These calculated values have been blurred a little, so none is exact

Within approximate HSE06, the nearest-neighbour configuration of Mg at a site normally held by Al and a single N atom replacing O in alpha-Al2O3 (space group R-3c) is found to have a +3/+2 level relative to the VBM of 1.24 eV.
N on C's site next to O on C's site in 3C-SiC was studied in approximate HSE06, where its binding energy (positive if they attract) (N_C(+1) + O_C(+1) → N_C–O_C(+2)) equals -1 eV.
The first-neighbour pair formed by a vacancy on the C sublattice and the B_C substitutional defect in C (space group Fd-3m) was studied in approximate HSE06, where its neutral complex dissociation energy equals 3.3 eV.
Within approximate HSE06, the O_N-Si_B complex in bulk hexagonal BN is found to have a transition level below conduction band (+1/0) of 3.22 eV.